Machine-learning estimates, not calculations

When F on O's site next to Fe on Si's site in alpha-quartz SiO2 [P3221] is calculated with ML-hybrid DFT (HSE06), the binding energy (F_O^+ + Fe_Si^- ⇌ (F_O–Fe_Si)^0, energy released on pairing) is 2.25 eV.
We ran surrogate hybrid DFT (HSE06) on oxygen-site fluorine complexed with interstitial fluorine in tetragonal strontium titanium oxide [I4/mcm, no. 140] and found that its binding energy (F_O^+ + F_i^+ ⇌ (F_O–F_i)^2+, energy released on pairing) is 0.1 eV.
When indium-site zinc complexed with interstitial lithium in bixbyite indium sesquioxide is calculated with ML-hybrid DFT (HSE06), the binding energy (Zn_In^0 + Li_i^+ ⇌ (Zn_In–Li_i)^+, energy released on pairing) is 0.39 eV.
When a substitutional boron impurity complexed with interstitial potassium in Si (elemental silicon) is calculated with ML-predicted hybrid DFT (HSE06), the binding energy (E_F = E_v + E_g/2, energy released on pairing) is 0.35 eV.